ML-r2SCAN with HSE06 band edges gives nickel replacing yttrium (Ni_Y) in YGG (yttrium gallium garnet) (remark: further charges may be stable) an ε(+/0) − E_v of 0.84 eV.
ML-r2SCAN+rVV10 with HSE06 band edges gives a film of cubic Mg2Ge(110) on perovskite YScO3(001) a valence band lineup (Mg2Ge measured from YScO3) of 3.77 eV.